compound  method  remark  result
Zn0.5625Cd0.4375Se/Al0.125Ga0.875As0.625Sb0.375 on InP(110)  ML-HSE06+SOC  this method failed a lab check  conduction-band edge of Al₀.₁₂₅Ga₀.₈₇₅As₀.₆₂₅Sb₀.₃₇₅ above that of Zn₀.₅₆₂₅Cd₀.₄₃₇₅Se 0.24 eV
silicon/Ge₀.₉₃₇₅Si₀.₀₆₂₅ heterojunction, coherently strained to (001)-oriented AlAs  ML-HSE06+SOC  this method failed a lab check  conduction-band edge of Si₀.₀₆₂₅Ge₀.₉₃₇₅ above that of Si 0.68 eV
GaP₀.₁₈₇₅As₀.₈₁₂₅/In₀.₂₅Ga₀.₇₅As₀.₈₁₂₅P₀.₁₈₇₅ heterojunction, coherently strained to (001)-oriented GaAs  ML-HSE06+SOC  this method failed a lab check  conduction-band edge of In₀.₂₅Ga₀.₇₅As₀.₈₁₂₅P₀.₁₈₇₅ above that of GaAs₀.₈₁₂₅P₀.₁₈₇₅ -0.24 eV
In₀.₄₃₇₅Al₀.₁₂₅Ga₀.₄₃₇₅As/Al₀.₂₅Ga₀.₇₅As₀.₆₂₅Sb₀.₃₇₅ heterojunction, coherently strained to (001)-oriented AlAs₀.₇₅Sb₀.₂₅  ML-HSE06+SOC  this method failed a lab check  conduction-band edge of Al₀.₂₅Ga₀.₇₅As₀.₆₂₅Sb₀.₃₇₅ above that of In₀.₄₃₇₅Al₀.₁₂₅Ga₀.₄₃₇₅As 0.48 eV
In₀.₂₅Ga₀.₇₅As₀.₃₁₂₅Sb₀.₆₈₇₅/Ga₀.₄₃₇₅Al₀.₅₆₂₅Sb heterojunction, coherently strained to (001)-oriented InP  ML-HSE06+SOC  this method failed a lab check  conduction-band edge of Al₀.₅₆₂₅Ga₀.₄₃₇₅Sb above that of In₀.₂₅Ga₀.₇₅As₀.₃₁₂₅Sb₀.₆₈₇₅ 0.39 eV
Al₀.₀₆₂₅Ga₀.₉₃₇₅As₀.₁₂₅Sb₀.₈₇₅/In₀.₈₁₂₅Al₀.₁₈₇₅As₀.₇₅Sb₀.₂₅ heterojunction, coherently strained to (001)-oriented InP  ML-HSE06+SOC  this method failed a lab check  conduction-band edge of In₀.₈₁₂₅Al₀.₁₈₇₅As₀.₇₅Sb₀.₂₅ above that of Al₀.₀₆₂₅Ga₀.₉₃₇₅As₀.₁₂₅Sb₀.₈₇₅ -0.65 eV
Al₀.₇₅Ga₀.₂₅As₀.₈₁₂₅P₀.₁₈₇₅/Al₀.₄₃₇₅Ga₀.₅₆₂₅As₀.₇₅Sb₀.₂₅ heterojunction, coherently strained to (001)-oriented GaAs  ML-HSE06+SOC  this method failed a lab check  conduction-band edge of Al₀.₄₃₇₅Ga₀.₅₆₂₅As₀.₇₅Sb₀.₂₅ above that of Al₀.₇₅Ga₀.₂₅As₀.₈₁₂₅P₀.₁₈₇₅ 0.20 eV
Ge₀.₁₅₆₂₅Si₀.₈₄₃₇₅/In₀.₃₁₂₅Ga₀.₆₈₇₅As₀.₉₃₇₅P₀.₀₆₂₅ heterojunction, coherently strained to (110)-oriented Ge  ML-HSE06+SOC  this method failed a lab check  conduction-band edge of In₀.₃₁₂₅Ga₀.₆₈₇₅As₀.₉₃₇₅P₀.₀₆₂₅ above that of Si₀.₈₄₃₇₅Ge₀.₁₅₆₂₅ 0.12 eV